{"formula": "Sr2SnS4", "sg": "#65", "case": "for T = 300 K", "xc": "ML-r2SCAN+rVV10", "heat-capacity-weighted anharmonic phonon linewidth as a percentage of frequency": 2.05}
{"formula": "MgTiO3", "sg": "R-3", "case": "at 300 K", "xc": "ML-r2SCAN", "heat-capacity-weighted anharmonic phonon linewidth as a percentage of frequency": 1.71}